- In$_{4}$Se$_{3}$(100) on top of CaPdF$_{6}$(11$\bar{2}$0): ML-r²SCAN+rVV10 (remark: this method failed a lab check) work of separation 1.51 J/m²
- Ta$_{2}$O$_{5}$(100) on top of Au(111): ML-r²SCAN+rVV10 (remark: this method failed a lab check) work of separation 0.72 J/m²
- Cmcm ZrTe5(010) on I4/mmm BaO2(001): ML-r²SCAN+rVV10 (remark: this method failed a lab check) work of separation 0.30 J/m²
- InGaO$_{3}$(10$\bar{1}$2) on top of Au(111): ML-r²SCAN+rVV10 (remark: this method failed a lab check) work of separation 1.11 J/m²
- rhombohedral LaAlO$_{3}$(0001) on top of IrSi(101): ML-r²SCAN+rVV10 (remark: this method failed a lab check) work of separation 1.63 J/m²
- 1T'-MoTe$_{2}$(001) on top of CuAl(10$\bar{1}$): ML-r²SCAN+rVV10 (remark: this method failed a lab check) work of separation 0.86 J/m²
- K$_{2}$PdCl$_{6}$(111) on top of 4H SiC(11$\bar{2}$0): ML-r²SCAN+rVV10 (remark: this method failed a lab check) work of separation 1.01 J/m²
- ZrMo$_{2}$(100) on top of YVO$_{4}$(100): ML-r²SCAN+rVV10 (remark: this method failed a lab check) work of separation 2.19 J/m²
- RbHoS$_{2}$(11$\bar{2}$0) on top of TiN(100): ML-r²SCAN+rVV10 (remark: this method failed a lab check) work of separation 0.66 J/m²
- Y$_{2}$O$_{3}$(110) on top of FeAs$_{2}$(101): ML-r²SCAN+rVV10 (remark: this method failed a lab check) work of separation 1.11 J/m²
- YNi$_{2}$(110) on top of HgCdTe$_{2}$(100) [zincblende (110)]: ML-r²SCAN+rVV10 (remark: this method failed a lab check) work of separation 2.12 J/m²
- MgTiO$_{3}$(0001) on top of ScAl$_{3}$N$_{4}$(010) [wurtzite (11-20)]: ML-r²SCAN+rVV10 (remark: this method failed a lab check) work of separation 1.69 J/m²